Learned estimates of DFT results for possibly hypothetical materials.

With ML-r2SCAN, we obtain for NiVTiS4 (Imma) (remark: probably metallic, and in good metals electrons carry most of the heat) a minimum lattice contribution to the thermal conductivity of 1.08 W/mK.
Calculations on HfMgO4 (I41/a) with ML-r2SCAN yield a phonon free energy at 298 K of 47 meV/atom.
Calculations on HfLaPt10Sb2 (R-3) with ML-r2SCAN yield an ε2^inter(0.75 eV) of 40.1.
With ML-HSE06, we obtain for SrC2S2O6F6 (C2/c) a birefringence δ of 0.032.
Calculations on an YZn contact to InP(100) with ML-r2SCAN with HSE06 band edges (remark: this method failed a lab check) yield a p-type Schottky barrier height of 1.28 eV.
With ML-r2SCAN+U, we obtain for Sn2CoSbO8 (Cmmm) a second-order elastic constant C13 of 141 GPa.
Calculations on KNaLi2Zn28O32 (R3m) with ML-r2SCANh yield a volume per atom of 11.8 Å3/atom.
With ML-r2SCAN, we obtain for Ba2Ag5Y5 (Amm2) a bulk modulus −V(∂P/∂V) of 43 GPa.
Calculations on Nb5Zn2Se6S8 (Cmm2) with ML-r2SCAN+rVV10 yield a ν of 0.277.
Calculations on Ca3H3Zn (C2/m) with ML-r2SCAN yield an E_coh of 2.55 eV atom⁻¹.
Calculations on NaLaGa4S8 (Fddd) (temp. 300 K) with ML-r2SCAN+rVV10 yield a median vg (heat carriers) of 2.16 km s⁻¹.
Calculations on Ca3Pd4Ga2 (Pnnm) with ML-r2SCAN yield a Debye temperature of 253 K.